Estimated by a model fitted to DFT

At the estimated r²SCAN+rVV10 level, Cu(111) (Fm-3m)/Mg<sub>2</sub>Sn(110) (Fm-3m) (remark: this method failed a lab check: work of separation) shows a work of separation of 2 J/m2.
At the estimated r²SCAN+rVV10 level, a NiAl(110) coating on Zr-terminated SrZrO<sub>3</sub>(010) (remark: this method failed a lab check: a work of adhesion's change between two substrates) shows a work of separation of 1.3 J/m2.
At the estimated r²SCAN+rVV10 level, Cr<sub>3</sub>C(010) (Pnma)/SnSe(010) (Cmcm) (remark: this method failed a lab check: work of separation) shows a work of separation of 2.6 J/m2.
According to estimated r²SCAN+rVV10, NiSb(10-11) (P6<sub>3</sub>/mmc)/Rh(100) (Fm-3m) has a work of separation of 3.3 J/m2.
According to estimated r²SCAN+rVV10, a Pb(001) coating on Sr-terminated SrZrO<sub>3</sub>(101) (remark: this method failed a lab check: a work of adhesion's change between two substrates) has a work of separation of 0.6 J/m2.
At the estimated r²SCAN+rVV10 level, NiSi<sub>2</sub>(111) (Fm-3m)/In(001) (I4/mmm) shows a work of separation of 1.4 J/m2.
At the estimated r²SCAN+rVV10 level, Os(0001) (P6<sub>3</sub>/mmc)/Se(10-10) (P3<sub>1</sub>21) (remark: this method failed a lab check: work of separation) shows a work of separation of 2.8 J/m2.
At the estimated r²SCAN+rVV10 level, P63mc CdBr2(0001) on Fm-3m LiH(100) shows a work of separation of 0.2 J/m2.
According to estimated r²SCAN+rVV10, PtCoO<sub>2</sub>(0001) (R-3m)/CoPt(001) (P4/mmm) has a work of separation of 5.5 J/m2.
At the estimated r²SCAN+rVV10 level, NbO(100) (Pm-3m)/ZrNi<sub>3</sub>(10-10) (P6<sub>3</sub>/mmc) shows a work of separation of 4.3 J/m2.
According to estimated r²SCAN+rVV10, WC(10-11) (P-6m2)/CoGe<sub>2</sub>(110) (Cmce) has a work of separation of 3.8 J/m2.
At the estimated r²SCAN+rVV10 level, Pm-3m SmRh(110) on P-3m1 Nd2O3(0001) (remark: this method failed a lab check: work of separation) shows a work of separation of 1.6 J/m2.
According to estimated r²SCAN+rVV10, HoHg(110) (Pm-3m)/MgGeO<sub>3</sub>(110) (C2/c) (remark: this method failed a lab check: work of separation) has a work of separation of 1.8 J/m2.
At the estimated r²SCAN+rVV10 level, ZrSi(010) (Cmcm)/RbAu(100) (Pm-3m) (remark: this method failed a lab check: work of separation) shows a work of separation of 1.1 J/m2.
At the estimated r²SCAN+rVV10 level, Rh<sub>2</sub>P(110) (Fm-3m)/SrAgP(10-10) (P6<sub>3</sub>/mmc) (remark: this method failed a lab check: work of separation) shows a work of separation of 1.6 J/m2.
At the estimated r²SCAN+rVV10 level, MoB(001) (I4<sub>1</sub>/amd)/Mo<sub>3</sub>Si(100) (Pm-3n) shows a work of separation of 4.5 J/m2.
At the estimated r²SCAN+rVV10 level, Mo<sub>5</sub>Si<sub>3</sub>(110) (I4/mcm)/CaNb<sub>2</sub>O<sub>4</sub>(011) (Pbcm) (remark: this method failed a lab check: work of separation) shows a work of separation of 2.6 J/m2.
According to estimated r²SCAN+rVV10, a Sn(100) coating on 4H-type SiC(10−10) (remark: this method failed its lab check) has a work of separation of 2.2 J/m2.
At the estimated r²SCAN+rVV10 level, MoSi<sub>2</sub>(110) (I4/mmm)/YCu<sub>5</sub>(0001) (P6/mmm) shows a work of separation of 3.6 J/m2.
At the estimated r²SCAN+rVV10 level, NdHg(110) (Pm-3m)/TaAs<sub>2</sub>(10-1) (C2/m) shows a work of separation of 2 J/m2.
According to estimated r²SCAN+rVV10, Nb<sub>5</sub>Se<sub>4</sub>(110) (I4/m)/PdHg(101) (P4/mmm) has a work of separation of 1.2 J/m2.
At the estimated r²SCAN+rVV10 level, Fm-3m LaBi(100) on Fm-3m HoS(100) shows a work of separation of 0.9 J/m2.
According to estimated r²SCAN+rVV10, La(0001) (P6<sub>3</sub>/mmc)/Ca<sub>3</sub>SnO(110) (Pm-3m) (remark: this method failed a lab check: work of separation) has a work of separation of 1.1 J/m2.
At the estimated r²SCAN+rVV10 level, GdSb(100) (Fm-3m)/TiS<sub>3</sub>(10-1) (P2<sub>1</sub>/m) (remark: this method failed a lab check: work of separation) shows a work of separation of 1.3 J/m2.